Estimates, from a fitted model

Meanwhile, the ML-estimated lattice constant c of tetragonal LiHo0.7Yb0.3F4 [I4_1/a] is 9.29 Å. Meanwhile, the ML-estimated lattice constant c of Mo0.65Mn4.35SiB2 [I4/mcm] is 9.14 Å.